Ca3Te2S (space group Cc), interstitial H atom (H_i) by an ML model of the study of a defect (r2SCAN+rVV10, against HSE06's band edges) (remark: further charges may be stable) => defect formation energy for a midgap Fermi level, minimized over the allowed atomic chemical potentials 1.54 eV
SrSnO3/SrxPb1−xZrO3 (x = 0.5) heterostructure on a (001) SrZrO3 substrate by an ML model of a dielectric-dependent hybrid with spin–orbit coupling (remark: this method failed a lab check) => VBM of SrSnO3 relative to Sr0.5Pb0.5ZrO3 -1.39 eV
MgZnSi2 (space group Pnma) by ML-DFT-r2SCAN => estimated bandgap 0.00 eV
Ca4Ge2LiN (space group P-3m1), (10-10) facet by ML-DFT-r2SCAN => O adsorption energy (r2SCAN) -1.89 eV
Ca3VO4 (space group P2/c), (120) facet, from the bulk band edges by ML-DFT-HSE06 => ionisation energy 2.54 eV
Ni4Be2Zn (space group I4mm), (100) facet by ML-DFT-r2SCAN => specific surface energy 2.35 J/m²
Na2Mn2Fe2SnSN2 (space group C2/c), (100) facet by ML-DFT-r2SCAN => specific surface energy 0.65 J/m²
monolayer MoSe2 on HfN(100) by ML-r2SCAN+rVV10 with HSE06 band edges (remark: this method failed a lab check) => Ec − EF at the interface 0.45 eV
NaCsSiO3 (space group C2/m), (010) facet by ML-DFT-r2SCAN => ionisation energy 3.94 eV
YMg2GeSi (space group P-6m2) by ML-DFT-r2SCAN => rigidity modulus 41.3 GPa
Ac6Ta2B9N5O20 (space group C2) by ML-DFT-r2SCAN (remark: without LO-TO splitting) => top zone-centre optical mode 1450 cm-1
amorphous Si45B28Ga27 oxide by ML-DFT-r2SCAN (remark: a learned potential made the glass) => static dielectric constant ε0 5.03
PuCo12Ni9Sn3Pd3 (space group P4/mmm) by ML-DFT-r2SCAN => Drude plasma frequency 3.49 eV
Hf2TiSO9 (space group P4mm) by ML-DFT-HSE06 => estimated bandgap 3.83 eV
Cs3TlBr4 (space group P2/c) by ML-r2SCAN+rVV10 => conduction-band effective mass 0.74 m_0
VSi2/GaN(10-10) Schottky junction by ML-DFT-r2SCAN => interface energy 2.00 J/m²
Pm-3m HoHg(111) on top of Fm-3m Pb(100) by ML-r2SCAN+rVV10 (remark: this method failed a lab check) => work of separation W_sep 1.86 J/m²
β-AlGaO3/β-Al1.5In0.25Ga0.25O3 on β-Al0.75Ga1.25O3(010) by an ML model of a dielectric-dependent hybrid with spin–orbit coupling (remark: this method failed a lab check) => VBM of β-AlGaO3 relative to β-Al1.5In0.25Ga0.25O3 0.19 eV
Ag3CrF6 (space group R-3c) by ML-r2SCAN+U and HSE06 => clamped-ion dielectric permittivity ε(∞) 2.72
RbVO(NbO4) (space group P212121) by ML-r2SCAN+U => rigidity modulus 24.5 GPa
GeSn2O5 (space group Cmcm) by ML-r2SCAN+U => rigidity modulus 46.1 GPa
Rb5Ta3O10 (space group P-1) by ML-HSE06, on the structure from r2SCAN => ε∞ (HSE06) 2.67
La4Co (space group I4/mmm) by ML-DFT-r2SCAN => estimated bandgap 0.00 eV
Cr3RhF8 (space group Cm) by ML-DFT-r2SCAN => conduction-band effective mass 5.5 m_0
Cs5TlBr6 (space group C2/m), (001) surface by ML-r2SCAN+rVV10 => ionisation energy 5.60 eV
Sr2Ca3Ge2N6 (space group C2/c), (111) facet by ML-DFT-r2SCAN => ionisation energy 2.83 eV
Be6Hg2As5Cl (space group C2/m) by ML-r2SCAN+rVV10 => enthalpy of formation -0.25 eV/atom
ErCuW2O8 (space group P-1) by ML-DFT-r2SCAN => static dielectric constant 16.6
Rb2Sr3Ge4Te4O24 (space group R-3) by ML-r2SCAN+rVV10 => bulk modulus 91 GPa
K2Rb2SrLiH4Cl11 (space group P-1) by ML-DFT-r2SCAN => estimated bandgap 5.90 eV
SnReO4Cl (space group Pmn21), (230) facet by ML-r2SCAN+rVV10 => specific surface energy 0.25 J/m²
PbSnO3/LaScO3 heterostructure on a (001) SrTiO3 substrate by an ML model of a dielectric-dependent hybrid with spin–orbit coupling (remark: this method failed a lab check) => VBM of PbSnO3 relative to LaScO3 0.51 eV